Neural-network predictions for known or invented materials.

amorphous Al39Ge32Zr29 oxide by ML-r2SCAN (remark: a learned potential made the glass) => static relative permittivity 11.9
hexagonal ScB₂(101̄1) on a half-Heusler VFeSb(110) substrate by ML-r2SCAN+rVV10 with HSE06 band edges (remark: this method failed a lab check) => n-type barrier height 0.67 eV
non-crystalline Al₃₈O₉W₅₃ (density 3.486 g/cm³) by ML-r2SCAN+rVV10 (remark: a learned potential made the glass) => formation energy E_f 0.19 eV per atom
RaBa₃Ce₄As₈ (space group R3̄m), Mn_Ra by ML-HSE06 (remark: further charges may be stable) => (0/1-) charge transition level above the VBM 0.73 eV
LiMgCl₃ (space group R3c) by ML-r2SCAN+rVV10 => estimated energy band gap 6.43 eV
Cu₂₁Pb₂P₆ (space group Fm3̄m) by ML-r2SCAN => estimated energy band gap 0.00 eV
SrCuAs (space group P63/mmc), Zn on Sr's site by ML-HSE06 (remark: further charges may be stable) => (0/1-) charge transition level above the VBM 0.40 eV
non-crystalline Al₂₄S₄₄Si₃₂ by ML-r2SCAN+rVV10 (remark: a learned potential made the glass) => mass density 2.44 g cm⁻³
orthorhombic Nb₂C(100) on a trirutile MgSb₂O₆(001) substrate by ML-r2SCAN+rVV10 with HSE06 band edges (remark: this method failed a lab check) => n-type barrier height 0.18 eV
Ba2TaWO6 (space group Fm-3m), Ta and W on each other's sites, charge: 0 by ML-r2SCAN+U => close anti-site pair energy 0.83 eV
tetragonal Ba₂ZrO₄(001)/orthorhombic MoO₃(100) junction by ML-r2SCAN+rVV10 with HSE06 band edges => valence band lineup (Ba₂ZrO₄ measured from MoO₃) 2.23 eV
Nb₃In₂C (space group P4₁32), neutral V_C, C-rich regime by ML-r2SCAN => E_f 1.64 eV